At the ML-r2SCAN+U+rVV10 shifted to the HSE06 gap level, CsV3InRuCl18 (C2/c) shows an onset of direct absorption at 10 per μm of 2.32 eV.

According to ML-r2SCAN+rVV10, amorphous Fe71Bi23Ge6 oxide (remark: a learned potential made the glass) has a mean coordination of the cations of 5.08.

According to ML-r2SCAN+U, Cr4As2O9 (P-3c1, #165) has a vibrational free energy (1000 K) of -161 meV/atom.

According to ML-r2SCAN+rVV10 shifted to the HSE06 gap, Rb2KLi3Cl6 (C2/m, #12) has an onset of direct absorption at 10 per μm of 7.51 eV.

At the ML-r2SCAN meta-GGA level, Er3AgC (Pnma, #62) shows a lowest plasma frequency of 1.54 eV.

According to ML-r2SCAN+U+rVV10, V6O5F19 (Cm) has an elastic constant (C11) of 59 GPa.

According to ML-r2SCAN meta-GGA, Na2P2Se6 (P2_1/m, #11) has an electron Frohlich coupling of 1.85.

According to ML-r2SCAN meta-GGA, AmGeF7 (P2_1, #4) has a magnetic moment of 0.634 μB/atom.

At the ML-r2SCAN meta-GGA level, Ti3PdPt2O12 (Pm) (at 300 K) shows a lattice thermal diffusivity of 3.72 mm²/s.

According to ML-r2SCAN and r2SCAN+rVV10, Li2CO3 (C2/m) has a birefringence of 0.192.

At the ML-r2SCAN meta-GGA level, Zn2P2O7 (zinc pyrophosphate) (C2/m, #12) shows an ionic permittivity of 9.9.

According to ML-r2SCAN meta-GGA, Ca2Mn3As2Pt3 (P6_3mc, #186) has a lowest plasma frequency of 1.20 eV.

According to ML-r2SCAN meta-GGA, LaIr2SnGe (P4/nmm) has a resistivity times mean free path of 17.5 ×10⁻¹⁶ Ω m².

According to ML-r2SCAN meta-GGA, Au2Al (C2/m, #12) has a permittivity at 633 nm (ε2) of 19.9.

According to ML-r2SCAN+U, Cr4SnGe7O16 (P2_1/c, #14) has a magnetisation of 0.000 T.

At the ML-r2SCAN meta-GGA level, Mg3Ga2 (C2/c) shows a transverse sound speed of 2.48 km/s.